At the ML-r2SCAN+rVV10 level, bilayer Ta2O5 (remark: this method failed a lab check) shows an interfacial work of separation of 0.43 J/m^2.
At the ML-r2SCAN+rVV10 level, a stack of two MnPTe3 monolayers (remark: this method failed a lab check) shows an interfacial work of separation of 0.29 J/m^2.
According to ML-r2SCAN+rVV10, bilayer ThSe2I2 (remark: this method failed a lab check) has an interfacial work of separation of 0.21 J/m^2.
According to ML-r2SCAN+rVV10, a stack of two NiGeSe3 monolayers (remark: this method failed a lab check) has an interfacial work of separation of 0.30 J/m^2.
According to ML-r2SCAN+rVV10, a stack of two LiAlP2S6 monolayers (remark: this method failed a lab check) has an interfacial work of separation of 0.23 J/m^2.
At the ML-r2SCAN+rVV10 level, a stack of two SnBi2Se4 monolayers (remark: this method failed a lab check) shows an interfacial work of separation of 0.30 J/m^2.
At the ML-r2SCAN+rVV10 level, bilayer Mg2In2S5 (remark: this method failed a lab check) shows an interfacial work of separation of 0.33 J/m^2.
According to ML-r2SCAN+rVV10, a stack of two AcPS4 monolayers (remark: this method failed a lab check) has an interfacial work of separation of 0.25 J/m^2.